Estimates for ideal, clean interfaces

formula, theory, remark, work of separation [J/m²]
Rh(111)/Nb₂C(01−11) stack, ML-estimated r²SCAN+rVV10, "this method has passed no lab check, and failed one on pairs that react", 4.8